Estimated by a model fitted to DFT

| formula | case | functional | remark | result |
|---|---|---|---|---|
| monoclinic Ga2O3 | substitutional Hf on the Ga site in the first coordination shell of a single Re atom replacing Ga | estimated HSE06 | shallow levels aren't counted | (+3/+2) level measured from the valence band maximum 2.13 eV |
| zinc-blende BN | first-neighbour pair formed by Re on the B sublattice and one Fe atom in place of a host B atom | ML-predicted HSE06 | shallow levels aren't counted | energy of the 0/-1 transition above the valence band top 4.25 eV |